Output of a DFT surrogate for possibly hypothetical materials (not simulated directly)

With ML-r2SCAN with HSE06 band edges, we obtain for Ba_In in As1 Ba2 In1 O6 [Fm-3m, no. 225] (in the growth that favours it most) (remark: further charges may be stable) a defect formation energy at mid-gap of 4.0 eV. With ML-r2SCAN with HSE06 band edges, we obtain for interstitial Pb in Ra2Pb3O8 [C2/m] (in the growth that favours it most) (remark: further charges may be stable) a defect formation energy at mid-gap of 0.2 eV. Calculations on F_Te in Pb1 Sn1 Te2 [R3m, no. 160] (in the growth that favours it most) with ML-r2SCAN+rVV10 with HSE06 band edges (remark: further charges may be stable) yield a defect formation energy at mid-gap of 1.2 eV. With an ML model of the study of a defect (r2SCAN, against HSE06's band edges), we obtain for Va_O in Hf1 O6 Po1 Si1 [C2/c, no. 15] (remark: further charges may be stable) a defect formation energy E_f (EF at midgap, most favorable chemical potentials) of 1.9 eV. With ML-r2SCAN with HSE06 band edges, we obtain for N_O in Mg1 O3 Si1 [C2/c, no. 15] (in the growth that favours it most) (remark: further charges may be stable) a defect formation energy at mid-gap of 1.5 eV. Calculations on Cl_i in Ba2 O16 Zr7 [R-3, no. 148] (in the growth that favours it most) with ML-r2SCAN with HSE06 band edges (remark: further charges may be stable) yield a defect formation energy at mid-gap of 4.4 eV. Calculations on Va_Ti in Fe4 O9 Ti2 [P1, no. 1] (in the growth that favours it most) with ML-r2SCAN with HSE06 band edges (remark: further charges may be stable) yield a defect formation energy at mid-gap of 1.0 eV. Calculations on Be on B's site in BP [F-43m] with an ML model of the study of a defect (r2SCAN, against HSE06's band edges) (remark: further charges may be stable) yield a defect formation energy E_f (EF at midgap, most favorable chemical potentials) of 0.8 eV.